# Output of a DFT surrogate for known or invented materials

[ML-r2SCAN meta-GGA] Mo₃Hf (space group Pm3̄n), neutral V_Mo, Mo-rich: formation energy = 2.97 eV
[ML-r2SCAN+rVV10 with HSE06 band edges] HfGe₂(010) [Cmcm] on a MgO(100) [Fm3̄m] substrate, fit 2 (remark: this method failed a lab check): barrier height ΦBn = 2.46 eV
[ML-r2SCAN meta-GGA] ZnPdRh2 (space group P4/mmm): rigidity modulus = 80 GPa
[ML-r2SCAN with HSE06 band edges] Ni₂Si/4H-SiC(0001) interface (remark: this method failed a lab check): barrier height ΦBn = 1.54 eV
[ML-r2SCAN+rVV10] amorphous La45Al34Hf21 oxide (remark: a learned potential made the glass): Young's modulus = 101 GPa
[ML-r2SCAN+rVV10] 1L-Sb₂Te₃ on a Pb(111) electrode: unrelaxed W_sep = 0.45 J m-2
[ML-r2SCAN meta-GGA] Yb₂Sc₃B₄ (space group P2/c): bulk modulus B = 74 GPa
[an ML model of a dielectric-dependent hybrid with spin–orbit coupling] SrTiO₃/CaHfO₃ interface, strained to SrTiO₃ (001) (remark: this method failed a lab check): Ec(second layer) - Ec(first layer) = 2.65 eV